Approximate values from a learned model for materials that may not exist:

## TbBiSe₃ [Pnma, No. 62]
ML-HSE06 results
high-frequency dielectric constant ε∞: 10